Estimated by a model fitted to DFT

β-Si3N4 (P63/m), Li_i defect in the first coordination shell of Ta occupying one Si site by ML-predicted HSE06 (remark: shallow levels aren't counted) → thermodynamic +2/+1 level above the valence band 3.03 eV
diamond cubic Si, chlorine in an interstitial position adjacent to vanadium in an interstitial position by ML-HSE06 → binding energy (positive if they attract) (Fermi level at the valence band's top) 0.1 eV
bixbyite In2O3, Fe_i interstitial beside a F interstitial by estimated HSE06 → binding energy, neutral complex from neutral partners 2.22 eV
wurtzite GaN (P63mc), hafnium substituting for gallium paired with lithium on the gallium site by surrogate HSE06 (remark: shallow levels aren't counted) → transition level above valence band (0/-1) 0.73 eV